Cu alloyed with Tl (T = 850 K) / ML-r²SCAN / free energy of segregation to grain boundaries: -0.72 eV
As in Ti at 500 K / ML-r²SCAN / free energy of segregation to grain boundaries: -0.47 eV
Cu alloyed with Rh (T = 600 K) / ML-r²SCAN / free energy of segregation to grain boundaries: -0.13 eV
Mo alloyed with Sc (T = 800 K) / ML-r²SCAN / free energy of segregation to grain boundaries: -0.48 eV
Ti alloyed with O (T = 550 K) / ML-r²SCAN / free energy of segregation to grain boundaries: -0.09 eV
Al alloyed with La (T = 750 K) / ML-r²SCAN / free energy of segregation to grain boundaries: -1.79 eV
Br in hcp Co at 450 K / ML-r²SCAN / free energy of segregation to grain boundaries: -1.14 eV
Cu alloyed with Sr (T = 450 K) / ML-r²SCAN / free energy of segregation to grain boundaries: -1.99 eV
Rh alloyed with Sb (T = 700 K) / ML-r²SCAN / free energy of segregation to grain boundaries: -0.66 eV
I in Cu at 450 K / ML-r²SCAN / free energy of segregation to grain boundaries: -1.31 eV
Cu alloyed with Au (T = 800 K) / ML-r²SCAN / free energy of segregation to grain boundaries: -0.32 eV
W alloyed with Nb (T = 450 K) / ML-r²SCAN / free energy of segregation to grain boundaries: -0.37 eV